Machine-learned estimates follow: all values approximate what the named method would give, and none is a calculation or measurement. Some random noise has been added.

With estimated HSE06 hybrid DFT, the pairing energy (neutral defects, positive = bound) for Sr on Si's site next to interstitial H in HfSiO4 (I41/amd) is 6.28 eV.
Next is the Ru interstitial at the plane of contact between YCu5 and Si(110) (remark: an idealized interface), where estimated r2SCAN meta-GGA puts the dopant segregation energy (positive if the dopant prefers the semiconductor interior to every interface site) at about -2.81 eV.
Going by estimated r2SCAN meta-GGA, the segregation energy per atom (most stable interface position minus a position inside the semiconductor) for interstitial Li at an interface site in the amorphous Y2O3/Si(001) stack (remark: an idealized interface; a learned potential made the glass) should be about -1.6 eV.
Estimated r2SCAN meta-GGA | the PdCu/Ge(001) interface with interstitial Fe (remark: an idealized interface) | interfacial dopant segregation energy | about -2.59 eV
With estimated HSE06 hybrid DFT, the binding energy (drop in energy from two distant neutral defects to one neutral pair) for substitutional Zr on the W site adjacent to one Sn atom in place of a host W atom in 1L-WSe2 is 1.0 eV.
The work of separation that estimated r2SCAN+rVV10 assigns to the Bi(0001)/Ta-terminated Ta2AlC(0001) junction incorporating O impurities at 8.2e14 cm⁻² (remark: this method has passed no lab check, and failed one on pairs that react) is about 0.7 J/m2.
In the estimated r2SCAN meta-GGA description of the W_i defect at the interface of Si(111) with an overlayer of TiCu2Al (remark: an idealized interface), the segregation energy (final minus initial energy as the dopant leaves the semiconductor interior for the best interface site) is -2.6 eV.
The predicted binding energy (positive if they attract) (between neutral defects) for an Au–Au defect pair (Au_{i}–Au_{Si}) in elemental silicon, using estimated HSE06 hybrid DFT, is 1.5 eV.
We consider the defect in α-Ge made by adding an interstitial Ru atom to the Al3V complex, for which the estimated HSE06 hybrid DFT neutral-interstitial binding energy is 3.0 eV.
As for La_Ge-S_i in diamond-cubic germanium, the complex binding energy for neutral defects (isolated defects minus complex) with estimated HSE06 hybrid DFT comes out at 1.6 eV.
Checked the estimated r2SCAN+rVV10 relaxed interfacial work of separation for the W(110)-on-SrO-terminated SrTiO3(001) interface carrying 4.9 atoms of F per square nanometre (remark: this method failed a lab check: a work of adhesion's change between two substrates) and got 1.40 J/m2.
For interstitial Pt next to interstitial W in anatase TiO2 (I41/amd), we find the estimated HSE06 hybrid DFT pair binding energy (energy cost of separating the pair) for neutral pair from neutral constituents to be 0.47 eV.
